A fitted model's guesses (not first-principles results).

ML-DFT (r2SCAN) predicts that a WSc gate on amorphous HfSiO4 (remark: a learned potential made the glass) has a unrelaxed work of separation of 3.0 J/m². ML-DFT (r2SCAN) predicts that Ru3Pb on amorphous ZrO2 (remark: a learned potential made the glass) has a unrelaxed work of separation of 0.4 J/m². ML-DFT (r2SCAN) predicts that PtCo on amorphous ZrO2 (remark: a learned potential made the glass) has a unrelaxed work of separation of 1.8 J/m². ML-DFT (r2SCAN) predicts that a crystalline Os3Ru gate on amorphous Al2O3, with 4.5 interfacial O atoms per nm² (remark: a learned potential made the glass) has a unrelaxed work of separation of 1.4 J/m².